Calculated results with some random noise added

{"formula": "polar orthorhombic HfO2", "case": "nearest-neighbor pair of N substituting for O and La substituting for Hf", "xc": "approximate HSE06", "ε(+2/+1) referenced to the valence band edge [eV]": 2.34}